These calculated values have been blurred a little, so none is exact

Calculations on the B_{Be}–v_{Be} center in wurtzite beryllium monoxide (space group P6_3mc) with approximate hybrid DFT (HSE06) yield a (1+/0) CTL above the VBM of 1.17 eV.
With approximate hybrid DFT (HSE06), we obtain for the C_{O}–Zr_{Hf} center in o-hafnium dioxide (space group Pca2_1) (remark: C_O–Zr_Hf(+6) has rearranged away from the named sites; the host may rearrange around C_O–Zr_Hf(+6); C_O–Zr_Hf(+6) may not be converged; the host may rearrange around C_O–Zr_Hf(+4); C_O–Zr_Hf(+4) may not be converged) a (6+/4+) CTL above the VBM of 2.47 eV.
With approximate hybrid DFT (HSE06), we obtain for Au on Si's site next to Te on Si's site in diamond cubic Si (space group Fd-3m) a (0/1-) CTL above the VBM of 1.37 eV.
With approximate hybrid DFT (HSE06), we obtain for the In_{Ga}–Li_{Ga} center in beta-gallia (remark: the host may rearrange around In_Ga–Li_Ga(+2); the host may rearrange around In_Ga–Li_Ga(+1)) a (2+/1+) CTL above the VBM of 0.34 eV.
Calculations on the Sr_{Hf}–W_{Hf} center in hafnium zirconate (space group Pc) (ordered alloy phase) with approximate hybrid DFT (HSE06) (remark: some electrons of Sr_Hf–W_Hf(-5) may be the host's own; Sr_Hf–W_Hf(-5) may not be converged) yield a (3-/5-) CTL above the VBM of 4.69 eV.
With approximate hybrid DFT (HSE06), we obtain for the Cl_{Se}–H_{i} center in 2H-tungsten(IV) selenide a (2+/1+) CTL above the VBM of 0.66 eV.
Calculations on P on Ge's site next to a vacancy of Ge in α-quartz GeO2 (space group P3121) with approximate hybrid DFT (HSE06) (remark: the host may rearrange around P_Ge–v_Ge(0); P_Ge–v_Ge can rearrange into a lower defect) yield a (0/1-) CTL above the VBM of 3.58 eV.
With approximate hybrid DFT (HSE06), we obtain for the N_{O}–v_{O} center in sinoite (disilicon dinitride oxide) a (2+/1+) CTL above the VBM of 0.37 eV.
With approximate hybrid DFT (HSE06), we obtain for the Ca_{Al}–Ge_{Al} center in alpha-aluminium oxide (space group R-3c) a (2+/1+) CTL above the VBM of 0.89 eV.
Calculations on the Hf_{Y}–Hf_{Y} center in bixbyite yttrium(III) oxide with approximate hybrid DFT (HSE06) (remark: at or just beyond a band edge in HSE06) yield a (1-/2-) CTL above the VBM of 5.64 eV.
With approximate hybrid DFT (HSE06), we obtain for the N_{P}–v_{In} center in zinc-blende indium monophosphide (space group F-43m) (remark: the host may rearrange around N_P–v_In(+5); N_P–v_In(+3) can rearrange into a lower defect; the host may rearrange around N_P–v_In(+3); N_P–v_In can rearrange into a lower defect; at or just beyond a band edge in HSE06) a (5+/3+) CTL above the VBM of -0.39 eV.
Calculations on Al on Zn's site next to a vacancy of S in zinc-blende ZnS (space group F-43m) with approximate hybrid DFT (HSE06) yield a (1+/1-) CTL above the VBM of 2.42 eV.
With approximate hybrid DFT (HSE06), we obtain for the Sb_{Sn}–v_{Sn} center in rutile tin(IV) oxide (remark: the host may rearrange around Sb_Sn–v_Sn(0); Sb_Sn–v_Sn can rearrange into a lower defect) a (0/2-) CTL above the VBM of 2.01 eV.
With approximate hybrid DFT (HSE06), we obtain for the Ga_{In}–Zn_{In} center in bixbyite indium sesquioxide (remark: the host may rearrange around Ga_In–Zn_In(+1)) a (1+/0) CTL above the VBM of 0.48 eV.
Calculations on the B_{C}–v_{C} center in 4H-carborundum with approximate hybrid DFT (HSE06) yield a (1+/0) CTL above the VBM of 2.28 eV.